A fitted model's guesses (not simulated directly):

With ML-r2SCAN, we obtain for ThSe2 (space group P-62m) a static ε_r of 29.5.

Calculations on C2F3O6Sr2Y (space group Pbcn) with ML-r²SCAN and HSE06 yield a static ε_r of 8.2.

With ML-r²SCAN and r²SCAN+rVV10, we obtain for AgAlCdTe4Zn (space group I-4) a static ε_r of 10.2.

With ML-r²SCAN and r²SCAN+rVV10, we obtain for Cr3H4O12Pb2Se (space group P-1) a static ε_r of 13.5.